# Output of a DFT surrogate for possibly hypothetical materials (not first-principles results)

ML-r2SCAN, with HSE06's ε∞ gives Bi1 Cl4 La1 O4 Sc2 (space group C2) an ε(0) of 17.
ML-DFT (r2SCAN) predicts that the (111) facet of ScAg2Sn intermetallic (space group Fm-3m) has an E_vac − E_F of 4.5 eV.
ML-r2SCAN+U gives Mg1 Ni1 O6 Si2 (space group R3) a valence-band hole effective mass of 9 m_0.
ML-r2SCAN+rVV10 predicts that Pd3AgAs (space group P21/m) has a bulk modulus K of 150 GPa.
ML-DFT (r2SCAN) gives the (01-12) facet of zinc silicon nitride (space group R32) an ionization potential (IP) of 5.3 eV.
ML-DFT (r2SCAN) predicts that Ta in Al at 900 K has a segregation free energy at grain boundaries (ΔF_seg) of -0.3 eV.
ML-r2SCAN+rVV10 gives amorphous 84.4TiO2·15.6P2O5 (remark: a learned potential made the glass) an elastic modulus of 88 GPa.
ML-DFT (r2SCAN) gives As16 Be5 Ge5 In6 (space group P-4) a r2SCAN electronic dielectric constant of 12.
ML-hybrid DFT (HSE06) predicts that La2IrTa3O12 (space group P21) has an ε_inf of 4.9.
ML-hybrid DFT (HSE06) predicts that Np1 O13 Sb2 Sr8 (space group C2/m) has a predicted band gap of 2.1 eV.
ML-DFT (r2SCAN) gives LaY3Zr4O14 (lanthanum yttrium zirconium oxide) (space group Pc) (remark: without LO-TO splitting) a highest-frequency Γ mode without LO–TO splitting of 748 cm⁻¹.
ML-DD-RSH-CAM gives Sb on Sn's site in SnS2 (space group R-3m) (remark: further charges may be stable) a (+1/0) level relative to the valence band maximum of 1.7 eV.
ML-r2SCAN+rVV10 predicts that ZnRuF7 (zinc ruthenium fluoride) (space group Cmmm) has a predicted band gap of 1.6 eV.
an ML model of a learned potential predicts that a-Ge22Te78 has a ρ of 5.4 g cm⁻³.
ML-DFT (r2SCAN) predicts that a single Al ↔ Mg site swap in magnesium aluminate (space group Fd-3m) (charge: 0) has a site-exchange energy for two neighboring atoms of 0.9 eV.
ML-DFT (r2SCAN) gives a dilute Ta impurity in iron (space group Im-3m) a solution energy E_sol (elemental solute reference) of -0.1 eV.
ML-r2SCAN+rVV10 with HSE06 band edges gives cubic La2O3(110) with a SnF4(001) overlayer a valence band lineup (SnF4 measured from La2O3) of -4.7 eV.
ML-r2SCAN+rVV10 predicts that the (20-1) facet of Bi1 Mg2 Mo1 Na1 Se5 (space group P2_1) has an ionization potential (IP) of 4.4 eV.
ML-DFT (r2SCAN) gives Ba4Sr5Ga11Cu3 (space group Amm2) (remark: without LO-TO splitting) a highest-frequency Γ mode without LO–TO splitting of 222 cm⁻¹.
ML-DFT (r2SCAN) predicts that the (100) facet of Th2NiB10 (thorium nickel boride) (space group Pbam) has a H2O adsorption energy (r2SCAN) of -1.1 eV.
ML-r2SCAN+rVV10 predicts that CoAl(110) on LiTaO3(11−20) (lithium niobate structure) (remark: this method failed a lab check) has a work of separation of 1.6 J/m2.
ML-r2SCAN+rVV10 with HSE06 band edges predicts that a CoSi2(111)/La2O2S(0001) stack, lattice match 3 (remark: this method failed a lab check) has an electron Schottky barrier of 1.1 eV.
ML-DFT (r2SCAN) gives the (20-1) facet of Sc3ZnGa3 intermetallic (space group C2/m) an E_vac − E_F of 3.4 eV.
ML-hybrid DFT (HSE06) predicts that the point defect V(Rh) in Na3MnRh3S8 (sodium manganese rhodium sulfide) (space group R-3m) (remark: further charges may be stable) has a (0/-1) level relative to the valence band maximum of 1.0 eV.
ML-DFT (r2SCAN) gives a dilute Se impurity in indium (space group I4/mmm) a solution energy E_sol (elemental solute reference) of -0.1 eV.
ML-DFT (r2SCAN) predicts that amorphous Si63Al37 oxynitride with 39% N (remark: a learned potential made the glass) has a predicted energy gap including band tails of 3.6 eV.
ML-DFT (r2SCAN) gives Ta2RuPtSn2 (space group I-42d) a modulus of rigidity (G) of 75 GPa.
ML-DFT (r2SCAN) gives In7Te10 (indium telluride) (space group Pca2_1) (300 K) a κ_lat without phonon-isotope scattering of 0.6 W/m-K.
an ML model of the study of adsorption in HSE06+D4 (starting from r2SCAN's structures) gives the (11-20) facet of Cu7 Dy8 Si1 Sn8 (space group P-3) a NH3 adsorption energy (HSE06+D4) of -1.3 eV.
ML-DFT (r2SCAN) gives TbCuPb intermetallic (space group P6_3mc) a bulk modulus K of 78 GPa.
ML-r2SCAN+rVV10 gives a-Ge43Te40Se17 (remark: a learned potential made the glass) an energy of formation from the elements of 0.0 eV per atom.
ML-DFT (r2SCAN) gives Li3V9SbS15 (space group P-6m2) a heat of formation of -1.2 eV per atom.